Machine-learning estimates for known or invented materials (not simulated directly)

compound	symmetry	case	method	remark	result
a-W0.48Zr0.46Al0.06O2.45	-	-	ML-r²SCAN with HSE06's shift	a learned potential made the glass; this method failed a lab check	estimated Eg (Tauc) 4.21 eV
a-Si0.61Mg0.39OxNy (N/(N+O) = 0.28)	-	-	ML-r²SCAN	a learned potential made the glass	formation energy per atom -2.35 eV atom⁻¹
monoclinic zirconium scandium carbide (Zr2Sc2C3)	C2/m, No. 12	(001) face	ML-BEEF-vdW, on RPBE's structures	-	ΔE_ads of H* (DFT, BEEF-vdW) -1.25 eV
monoclinic rhodium phosphide (RhP2)	P21/c, No. 14	Se dopant on a P site	ML-r²SCAN with HSE06 band edges	further charges may be stable	(+/0) thermodynamic transition level above the valence band edge 0.77 eV
cubic strontium actinium oxide (SrAc2O4)	Fd-3m, No. 227	-	ML-r²SCAN, quasi-harmonic to first order	-	direction-averaged linear expansion coefficient αL(300 K) computed with the r2SCAN functional 6.4 ppm/K
Cu with Sn in solid solution (800 K)	-	-	ML-r²SCAN	-	grain boundary segregation free energy -0.60 eV
amorphous Sr0.7In0.3O1.15 on GaN	-	-	ML-r²SCAN with hybrid band edges	a learned potential made the glass; this method failed a lab check	conduction-band edge of Sr0.7In0.3O1.15 above that of GaN 0.19 eV
Xe (110) (Fm-3m)/MoSe2 (0001) (P63/mmc) heterojunction	-	-	ML-r²SCAN+rVV10 with HSE06 band edges	-	valence-band edge of Xe above that of MoSe2 -2.74 eV
trigonal RbSc(SO4)2	P-3m1, No. 164	-	ML-r²SCAN	-	orientation-averaged linear expansion coefficient α(300 K) 15.7 ppm/K
a-Sr0.52Te0.26Sc0.22O1.37	-	-	an ML model of a learned potential	-	dens. 4.37 g/cm3
tetragonal intermetallic Hf2Zn	I4/mmm, No. 139	neutral Zn vacancy, Zn-rich growth conditions	ML-r²SCAN	-	defect formation energy 1.78 eV
double perovskite In2NiMnO6	-	-	ML-r²SCAN+U and HSE06	-	static dielectric constant κ 20.2